Estimates for ideal, clean interfaces

According to ML-estimated r2SCAN+rVV10, orthorhombic FeAl6(111) deposited on tetragonal Ti4O5(101) has a work of separation of 2.9 J/m2.

At the ML-estimated r2SCAN+rVV10 level, cubic SrHg(110) deposited on tetragonal CdZnTe2(100) [zincblende (110)] (remark: this method failed a lab check: work of separation) shows a work of separation of 1.11 J/m2.